| Formula | Symmetry | Case | Theory | Remark | Result |
|---|---|---|---|---|---|
| amorphous SiO$_{2}$/3C-SiC interface | - | - | ML-r2SCAN with hybrid band edges | a learned potential made the glass; this method failed a lab check | conduction band offset ΔE$_{c}$ (positive if lower in 3C-SiC) 3.8 eV |
| crystalline Nb3WC4 on amorphous Al2O3 | - | - | ML-DFT (r2SCAN) | a learned potential made the glass; this method failed a lab check | effective work function (EWF) 4.0 eV |
| amorphous Fe45Na28Co27 | - | - | ML-DFT (r2SCAN) | a learned potential made the glass; the modulus is about 15% above a fully relaxed glass's | Young's modulus 56 GPa |
| La6Sc13In3AgPd9 | P4/mmm | - | ML-DFT (r2SCAN) | - | estimated energy band gap 0.0 eV |
| single-layer α-In$_{2}$Se$_{3}$ (octahedral In down) supported on HfN(100) | - | - | ML-r2SCAN+rVV10 | - | unrelaxed W$_{sep}$ 2.5 J m-2 |
| Mg$_{2}$GeSe$_{4}$ | I$\bar{4}$2m, No. 121 | - | ML-DFT (r2SCAN) | - | isotope-pure κ$_{ph}$ at room temperature, averaged over directions (BTE, r2SCAN) 5 W/m·K |
| Ga$_{5}$O$_{7}$(OH) | P6$_{3}$mc, No. 186 | - | ML-TASK | - | estimated energy band gap 4.4 eV |
| amorphous Zn$_{0.49}$In$_{0.35}$Hf$_{0.16}$O$_{1.335}$ | - | - | ML-r2SCAN+rVV10 | a learned potential made the glass | per-atom formation energy -2.1 eV per atom |
| amorphous Ag39Se61 | - | - | ML-r2SCAN with HSE06's shift | a learned potential made the glass; this method failed a lab check | estimated Tauc bandgap E$_{g}$ 0.7 eV |
| NdCuO3 | Pbcm | neutral O vacancy, O-rich | ML-DFT (r2SCAN) | - | defect formation enthalpy ΔH$_{f}$ 1.9 eV |
| amorphous SiO$_{2}$/HfO$_{2}$ stack with an oxide layer whose cations are 75% scandium and 25% boron | - | - | ML-DFT (r2SCAN) | a learned potential made the glass; this method failed a lab check; the HfO2 is largely crystalline | threshold voltage shift -0.13 V |
| strontium | P6$_{3}$/mmc, No. 194 | (0001) slab | ML-r2SCAN+rVV10 | - | surface formation energy 0.4 J m-2 |
| GaPHF | P$\bar{3}$m1, No. 164 | Rh substituting for Ga | ML-r2SCAN with HSE06 band edges | further charges may be stable | (+/0) charge transition level above the VBM 0.7 eV |
| P63/mmc AuSn(10-11) on P63/mmc InSe(0001) | - | - | ML-r2SCAN+rVV10 | this method failed a lab check | W$_{sep}$ 0.4 J m-2 |
| amorphous Ga$_{25}$Sb$_{18}$Te$_{57}$ | - | - | ML-r2SCAN with HSE06's shift | a learned potential made the glass; this method failed a lab check | estimated Tauc bandgap E$_{g}$ 0.8 eV |
| stack of two GeSb$_{2}$Se$_{4}$ monolayers | - | - | ML-r2SCAN+rVV10 | this method failed a lab check | work of separation W$_{sep}$ 0.32 J m-2 |
| TiAs | I41md | neutral Ti vacancy, Ti-rich | ML-DFT (r2SCAN) | - | defect formation enthalpy ΔH$_{f}$ 2.7 eV |
| junction between Si$_{0.25}$Ge$_{0.75}$ and Hg$_{0.5}$Mg$_{0.5}$Se, coherently strained to (001)-oriented Ge | - | - | ML-HSE06 with spin–orbit coupling | this method failed a lab check | conduction band offset ΔE$_{c}$ (positive if lower in Si$_{0.25}$Ge$_{0.75}$) -0.5 eV |
| amorphous Nb43Ti30Ta20Co7 oxide | - | - | ML-r2SCAN+rVV10 | a learned potential made the glass | gravimetric density 5.0 g cm⁻³ |
| Fr$_{2}$LiEuI$_{6}$ | Fm$\bar{3}$m, No. 225 | - | ML-hybrid DFT (HSE06) | - | estimated energy band gap 0.3 eV |
| MoB$_{2}$(01$\bar{1}$2) (rhombohedral MoB$_{2}$ type)–Al(111) interface | - | - | ML-r2SCAN+rVV10 | this method failed a lab check | W$_{sep}$ 3.1 J m-2 |
| SiO$_{2}$/HfO$_{2}$ (amorphous, oxide dipole layer with P/Yb = 50/50, P + Yb dose: 3.6×10¹⁴ atoms/cm²) | - | - | ML-DFT (r2SCAN) | a learned potential made the glass; this method failed a lab check; the HfO2 is largely crystalline | threshold voltage shift -0.23 V |
| rubidium hexachlorostannate | Fm$\bar{3}$m, No. 225 | (211) slab, from the bulk band edges | ML-r2SCAN+rVV10 | - | E$_{vac}$ − E$_{VBM}$ 7.6 eV |
| monolayer MoTe2 on Pb(111) | - | - | ML-r2SCAN+rVV10 | - | unrelaxed W$_{sep}$ 0.4 J m-2 |